The numbers that follow are not calculations or measurements: all are machine-learned estimates of what the specified method would give. Some random noise has been added.

Next is H substituting for As adjacent to the Sc interstitial in zinc-blende AlAs (remark: all defects neutral), where surrogate HSE06 puts the defect-defect binding energy at about 2.2 eV.
Using surrogate HSE06, we find that the binding energy (separated minus paired, all defects neutral) for a pair of adjacent defects in monolayer MoSe2 comprising As at a site normally held by Mo and an extra Al atom on the monolayer is 3.1 eV.
The entry for the nearest-neighbour configuration of one Zr atom in an interstitial position and Ag substituting for B in zinc-blende BAs records the surrogate HSE06 binding energy (energy released when two neutral defects form a neutral pair) as 2.2 eV.
Note on the nearest-neighbour pair of substitutional Fe on the In site and a single Ni atom replacing In in In0.5Ga0.5As, with In and Ga in alternate (001) planes (the real alloy is mostly random): neutral complex binding energy with surrogate HSE06 is 0.2 eV.
In the surrogate HSE06 description of the nearest-neighbour pair of one O atom in place of a host Se atom and one vanadium atom in place of a host W atom in monolayer WSe2, the binding energy (cost of moving the two defects far apart, all species neutral) is 0.2 eV.
Surrogate HSE06 puts the binding energy (neutral pair relative to its separate neutral parts, positive if bound) for a defect pair in bulk hexagonal BN with a single C atom replacing N next to an extra Ti atom between lattice sites at 4.4 eV.
The surrogate HSE06 number for the binding energy (energy released when two neutral defects form a neutral pair) of W on the Al sublattice and the Ti_Al substitutional defect in adjacent positions in the Al2O3 (R-3c) lattice is 2.1 eV.
Checked the surrogate HSE06 pair binding energy (neutral charge states, negative if unbound) for Br on the O sublattice next to substitutional P on the Al site in α-Al2O3 and got 0.5 eV.
For the 1NN complex of the Ru interstitial with Mo occupying one In site in zinc-blende InP (remark: all defects neutral), the surrogate HSE06 pairwise binding energy is 1.7 eV.
For the binding energy (cost of moving the two defects far apart, all species neutral) of an interstitial H atom in the first coordination shell of one P atom in place of a host O atom in Cu2O, surrogate HSE06 yields about 1.6 eV.
The surrogate HSE06 data give the binding energy (energy released when two neutral defects form a neutral pair) for Au at an interstitial site in the first coordination shell of the Co interstitial in GaP (F-43m) as 1.20 eV.
The surrogate HSE06 data give the defect-defect binding energy for the Ba_La substitutional defect with substitutional C on the O site as its nearest neighbour in La2O3 (P-3m1) (remark: all defects neutral) as -0.5 eV.
Entry for As at a site normally held by O adjacent to a single P atom replacing O in wurtzite ZnO: surrogate HSE06 pair binding energy (neutral charge states, negative if unbound) = about 1.1 eV.
The binding energy (drop in energy from two distant neutral defects to one neutral pair) for an extra Li atom on the monolayer directly beside an added vanadium atom on top of the layer in monolayer MoTe2, according to surrogate HSE06, is 1.0 eV.
